# Values estimated by a neural network for real and hypothetical materials (not first-principles results)

* Bi₂O₂BrI in P4mm, #99: ML-r2SCAN+rVV10 electron effective mass 0.32 electron masses
* non-crystalline Ga₀.₀₆Si₀.₁₈Se₀.₅₇S₀.₁₉: ML-r2SCAN+D3 (remark: a learned potential made the glass) formation energy -0.31 eV/atom
* HfRh₃/GaSb(001): ML-r2SCAN interface energy 0.38 J/m²
* tetragonal Sr₃Ti₂O₇(001) deposited on orthorhombic BaCu₂S₂(100): ML-r2SCAN+rVV10 with HSE06 band edges valence offset (film less substrate) -1.88 eV
* MgAl₃NOF₁₂ in P3̄, #147: ML-r2SCAN+rVV10 electron effective mass 25.6 electron masses
* SnCuAsS₃ in Pmn2₁, #31, (110)-oriented surface: ML-r2SCAN+rVV10 ionization energy 5.10 eV
* calcium nitride CaN₆ in R3̄m, #166: ML-r2SCAN (remark: without LO-TO splitting) highest zone-center phonon 2342 cm⁻¹
* film of orthorhombic Cu₂GeTe₃(121) on cubic BAs(100), coincidence cell 4: ML-r2SCAN+rVV10 with HSE06 band edges (remark: this method failed a lab check) electron barrier 1.44 eV